Machine-learning estimates, not calculations

[estimated HSE06] m-HfO2, C_Hf-W_Hf complex: binding energy when E_F lies at the host's own trapped hole's level = 0 eV